Estimates from a network trained on simulations for materials that may not exist (not simulated directly).

When Be15Co6Ru5Rh4 (I4/mmm) is calculated with ML-r²SCAN, the plasma frequency is 4.78 eV. When AuSc₄C₂ (Cmcm, orthorhombic) is calculated with ML-r²SCAN, the plasma frequency is 2.29 eV. When Fe₂HfLa (Pmm2, orthorhombic) is calculated with ML-r²SCAN, the plasma frequency is 2.79 eV. When Bi₄CuPt₂ (P2₁/m, monoclinic) is calculated with ML-r2SCAN+rVV10, the plasma frequency is 4.15 eV. When ZnCo₂Zr₂ (P4/mbm, tetragonal) is calculated with ML-r²SCAN, the plasma frequency is 2.70 eV. We ran ML-r²SCAN on Fe34Ge6B15 (Pmmn) and found that its plasma frequency is 2.16 eV. We ran ML-r²SCAN on Zr2Te3 (C2/m) and found that its plasma frequency is 2.73 eV. When Hf₂S₃ (C2/m, monoclinic) is calculated with ML-r²SCAN, the plasma frequency is 4.16 eV. We ran ML-r²SCAN on Sr2MnPt4Sn3 (P-4m2) and found that its plasma frequency is 3.33 eV. We ran ML-r²SCAN on Sn₇Ni₂Ba₃ (Pm-3m, cubic) and found that its plasma frequency is 3.39 eV. We ran ML-r²SCAN on Pd₄GaV₅TiSr₂ (P4mm, tetragonal) and found that its plasma frequency is 2.36 eV. When NbMnPd4 (C2/m) is calculated with ML-r²SCAN, the plasma frequency is 3.55 eV. When Zn₂Ni₂Ca (P-4n2, tetragonal) is calculated with ML-r²SCAN, the plasma frequency is 4.02 eV. We ran ML-r²SCAN on Rh₃NiMnZr₃ (P6₃/m, hexagonal) and found that its plasma frequency is 2.65 eV. We ran ML-r²SCAN on Ru₂MgO₅ (Pmn2₁, orthorhombic) and found that its plasma frequency is 1.57 eV. We ran ML-r²SCAN on Bi₂Zr₂Sc₃ (C2/m, monoclinic) and found that its plasma frequency is 1.84 eV.